| Compound | Space group | Theory | Remark | Result |
|---|---|---|---|---|
| SbBrF2 | Cmc21 | ML-r2SCAN | - | effective mass of a hole (m*_h) 2.14 m0 |
| non-crystalline germanium-antimony-selenium-sulfur (59 at.% Ge, 8 at.% Sb, 27 at.% Se and 6 at.% S) | - | ML-r²SCAN+rVV10 | a learned potential made the glass | tensile modulus 45.2 GPa |